Approximate values from a learned model for possibly hypothetical materials (not calculations)

ML-r2SCAN+rVV10 gives Br$_{10}$Cl$_2$NpRbZn$_2$ (P$\bar{1}$, triclinic) an average electron effective mass of 10.6 m0.

ML-r2SCAN+rVV10 with HSE06 band edges predicts that the titanium nitride (100)/single-layer gallium selenide contact (remark: this method failed a lab check) has a barrier height Φ$_{Bn}$ of 0.26 eV.

ML-r²SCAN predicts that amorphous Si$_{0.7}$La$_{0.15}$Al$_{0.15}$O$_{1.85}$ (remark: a learned potential made the glass) has an estimated electronic gap counting tail states of 4.41 eV.

ML-r2SCAN with HSE06 band edges predicts that a nitrogen substitutional on oxygen in yavapaiite-type BaHfO$_8$P$_2$ (growth conditions most conducive to defect formation) (remark: further charges may be stable) has a defect formation energy E^f for a mid-gap Fermi level of 1.55 eV.